Q: What does ML-HSE06 give for Tl₂TeO₃ (thallium(I) tellurite) (space group P3̄)?
A: The high-frequency dielectric constant ε∞ is 4.8.

Q: What does ML-r2SCAN give for a-SiO₂/(Mg,Bi)Ox/a-HfO₂ (Mg:Bi = 50:50 in the interlayer) (remark: a learned potential made the glass; this method failed a lab check; the HfO2 is largely crystalline)?
A: The threshold voltage shift ΔVth is -0.57 V.

Q: What does ML-r2SCAN give for Mo₂Nb₂Mn₂Ti₆Ta₃ (space group I4̄m2)?
A: The E_form is 0.0 eV per atom.

Task: estimate the ML-r2SCAN result for TbRbP₄O₁₂ (space group P2₁/c).
Answer: effective mass (holes) 21 m_0

Q: What does an ML model of a dielectric-dependent hybrid + spin-orbit coupling give for the interface of BaₓCa₁₋ₓSnO₃ (x = 0.5) with BaₓPb₁₋ₓHfO₃ (x = 0.5), coherently strained to (001)-oriented LaBiO₃ (remark: this method failed a lab check)?
A: The conduction band discontinuity ΔEc (positive if higher in Ba₀.₅Pb₀.₅HfO₃) is 1.7 eV.

Q: What does ML-r2SCAN+rVV10 give for Mg₂SiO₄ (100) (olivine structure) with a Ru (0001) overlayer (remark: this method failed a lab check)?
A: The work of separation is 1.1 J/m^2.

Q: What does ML-r2SCAN+rVV10 give for the (221) surface of Th2As3S (space group Pmma)?
A: The electron work function is 4.0 eV.

Q: What does ML-r2SCAN+rVV10 give for Ga₂LiKCl₈ (space group R3̄)?
A: The effective mass (holes) is 8 m_0.